Estimates, from a fitted model

Columns: ML-estimated electron work function [eV]; ML-estimated highest phonon frequency [wavenumbers]
Hg<sub>0.3</sub>Zn<sub>0.7</sub>Te 5.13, 188
GeO (germanous oxide) 5.52, 571
La<sub>0.13</sub>Sr<sub>0.87</sub>B<sub>6</sub> 2.88, 1229
CeB5.58Os0.62 3.04, 1101
Na<sub>3</sub>Dy<sub>3</sub>CoPS<sub>9</sub> 4.26, 467
NaVS3 4.86, 476